Values estimated by a neural network for real and hypothetical materials

compound & theory & remark & separation work [J/m2] \\
\hline
magnesium stannide (111)/lanthanum copper oxysulfide (102) interface, fit 3 & ML-r2SCAN+rVV10 & this method failed a lab check & 0.94 \\
R-3 NaBiO3(0001) on Fd-3m Ge(111) & ML-r2SCAN+rVV10 & this method failed a lab check & 2.28 \\
silver thiophosphate (100)/potassium triselenide (010) interface & ML-r2SCAN+rVV10 & this method failed a lab check & 0.57 \\
Cmmm Ta5B6(010) on Fm-3m RbCl(100) & ML-r2SCAN+rVV10 & this method failed a lab check & 0.50 \\
V$_{2}$GaC (0001)/NaInSe$_{2}$ (10$\bar{1}$4) interface & ML-r2SCAN+rVV10 & this method failed a lab check & 2.55 \\
hafnium germanate (001)/silicon (110) interface & ML-r2SCAN+rVV10 & this method failed a lab check & 1.37 \\
aluminum (100)/hafnium tritelluride (001) interface & ML-r2SCAN+rVV10 & this method failed a lab check & 0.63 \\
TaRu (101)/magnesium aluminate (110) interface & ML-r2SCAN+rVV10 & this method failed a lab check & 2.11 \\
Pm-3n V3Sb(100) on P63mc AlN(11-20) & ML-r2SCAN+rVV10 & this method failed a lab check & 2.73 \\
Sr$_{2}$PdO$_{3}$ (101)/nickel monoboride (010) interface & ML-r2SCAN+rVV10 & this method failed a lab check & 1.20 \\
NiMnSb (100)/AlInAs$_{2}$ (100) [zincblende (110)] interface & ML-r2SCAN+rVV10 & this method failed a lab check & 2.05 \\
Fd-3m Si(110) on P4/mmm CoPt(001) & ML-r2SCAN+rVV10 & this method failed a lab check & 4.26 \\
MgAl$_{2}$C$_{2}$ (0001)/nickel disilicide (110) interface & ML-r2SCAN+rVV10 & this method failed a lab check & 1.35 \\
P63/mmc GaS(0001) on P4/mmm NbIr(101) & ML-r2SCAN+rVV10 & this method failed a lab check & 1.14 \\
P3121 Te(10-10) on P42/mnm SnO2(110) & ML-r2SCAN+rVV10 & this method failed a lab check & 0.56 \\
ruthenium (10$\bar{1}$0)/indium antimonide (110) interface & ML-r2SCAN+rVV10 & this method failed a lab check & 2.69 \\
tungsten disulfide (0001)/silicon (111) interface, fit 2 & ML-r2SCAN+rVV10 & this method failed a lab check & 0.58 \\
Cmcm YGe3(010) on Im-3m Fe(100) & ML-r2SCAN+rVV10 & this method failed a lab check & 3.63 \\
LaCd (100)/tungsten disulfide (0001) interface & ML-r2SCAN+rVV10 & this method failed a lab check & 1.36 \\
arsenic triselenide (010)/AlInAs$_{2}$ (100) [zincblende (110)] interface & ML-r2SCAN+rVV10 & this method failed a lab check & 0.39 \\
I4/mcm V5Si3(110) on P21/c Co2Al9(001) & ML-r2SCAN+rVV10 & this method failed a lab check & 4.00 \\
iridium oxide (110)/palladium(II) selenide (001) interface & ML-r2SCAN+rVV10 & this method failed a lab check & 1.28 \\
Nb$_{2}$Se$_{3}$ (10$\bar{1}$)/Zr$_{2}$Ni (110) interface & ML-r2SCAN+rVV10 & this method failed a lab check & 2.23 \\
niobium arsenide (001)/ZrIr$_{3}$ (110) interface & ML-r2SCAN+rVV10 & this method failed a lab check & 5.40 \\
Fm-3m Ag(111) on C2/c Nb2O5(100) & ML-r2SCAN+rVV10 & this method failed a lab check & 0.68 \\
tellurium trioxide (01$\bar{1}$2)/AuSn$_{4}$ (010) interface & ML-r2SCAN+rVV10 & this method failed a lab check & 2.75 \\
AlInN$_{2}$ (100) [wurtzite (11-20)]/magnesium aluminate (110) interface & ML-r2SCAN+rVV10 & this method failed a lab check & 2.17 \\
iridium oxide (110)/Ca$_{4}$As$_{2}$O (001) interface & ML-r2SCAN+rVV10 & this method failed a lab check & 2.03 \\
tetracalcium trialuminate (100)/ruthenium diarsenide (101) interface & ML-r2SCAN+rVV10 & this method failed a lab check & 0.80 \\
lithium bromide (110)/strontium stannate (010) interface & ML-r2SCAN+rVV10 & this method failed a lab check & 0.97 \\
magnesium chloride (0001)/rhombohedral barium titanate (11$\bar{2}$0) interface & ML-r2SCAN+rVV10 & this method failed a lab check & 0.24 \\
Im-3m Cr(110) on P-1 HfZrO4(101) [baddeleyite (-101)] & ML-r2SCAN+rVV10 & this method failed a lab check & 1.99 \\